Estimated by a model fitted to DFT

Q: What does ML-r2SCAN+rVV10 give for C15 HfMo₂(100) on an orthorhombic MoO₃(100) substrate (remark: this method failed a lab check: work of separation)?
A: The work per unit area to separate the interface into two free surfaces is 4.21 J/m^2.

Q: What does ML-r2SCAN+rVV10 give for Fm-3m Pt(111) on Cmcm YGe(001)?
A: The work per unit area to separate the interface into two free surfaces is 3.68 J/m^2.

Task: estimate the ML-r2SCAN+rVV10 result for the Zr(0001)/tugarinovite-structured MoO₂(1̄01) interface (remark: this method has passed no lab check, and failed one on pairs that react).
Answer: reversible work per unit area to separate the interface into two free surfaces 3.96 J/m^2

Q: What does ML-r2SCAN+rVV10 give for trigonal HfTe₂(0001) on a cubic CoAl(110) substrate?
A: The work per unit area to separate the interface into two free surfaces is 0.89 J/m^2.

Q: What does ML-r2SCAN+rVV10 give for C2/m CoGe(100) on I4/mcm Fe2B(001)?
A: The work per unit area to separate the interface into two free surfaces is 3.65 J/m^2.

Task: estimate the ML-r2SCAN+rVV10 result for the V(110)/wolframite-structured MgWO₄(1̄11) interface (remark: this method failed a lab check: a work of adhesion's change between two substrates).
Answer: reversible work per unit area to separate the interface into two free surfaces 2.88 J/m^2

Q: What does ML-r2SCAN+rVV10 give for cubic Laves phase PrPt₂(111) on a cubic Fe(110) substrate?
A: The work per unit area to separate the interface into two free surfaces is 3.66 J/m^2.

Q: What does ML-r2SCAN+rVV10 give for orthorhombic V₃B₄(001) on a pyrite-type PtAs₂(100) substrate (remark: this method failed a lab check: work of separation)?
A: The work per unit area to separate the interface into two free surfaces is 3.28 J/m^2.

Task: estimate the ML-r2SCAN+rVV10 result for the Rh(111)/CrB-structured TaB(111) interface (remark: this method has passed no lab check, and failed one on pairs that react).
Answer: reversible work per unit area to separate the interface into two free surfaces 5.3 J/m^2

Task: estimate the ML-r2SCAN+rVV10 result for Nb(110) on MgTiO3(0001) (ilmenite structure) (remark: this method failed a lab check: a work of adhesion's change between two substrates).
Answer: reversible work per unit area to separate the interface into two free surfaces 1.73 J/m^2

Task: estimate the ML-r2SCAN+rVV10 result for rhombohedral BiFeO₃(112̄0) on a mullite-type Bi₂Al₄O₉(100) substrate.
Answer: work per unit area to separate the interface into two free surfaces 0.71 J/m^2

Q: What does ML-r2SCAN+rVV10 give for orthorhombic Y₄C₅(100) on an orthorhombic HfGeTe₄(010) substrate (remark: this method failed a lab check: work of separation)?
A: The work per unit area to separate the interface into two free surfaces is 1.02 J/m^2.

Task: estimate the ML-r2SCAN+rVV10 result for monoclinic Co₂Al₉(001) on a trigonal CuScS₂(112̄0) substrate (remark: this method failed a lab check: work of separation).
Answer: work per unit area to separate the interface into two free surfaces 1.69 J/m^2

Task: estimate the ML-r2SCAN+rVV10 result for cubic NbC(100) on an orthorhombic AlInN₂(110) [wurtzite (10-10)] substrate (remark: this method failed a lab check: work of separation).
Answer: work per unit area to separate the interface into two free surfaces 1.59 J/m^2

Task: estimate the ML-r2SCAN+rVV10 result for rhombohedral Ni₃S₂(011̄2) on a rhombohedral CaSnF₆(011̄2) substrate (remark: this method failed a lab check: work of separation).
Answer: work per unit area to separate the interface into two free surfaces 0.5 J/m^2

Q: What does ML-r2SCAN+rVV10 give for trigonal Mg₄Ta₂O₉(0001) on a SiO₂(101) (I4̄2d) substrate?
A: The work per unit area to separate the interface into two free surfaces is 1.49 J/m^2.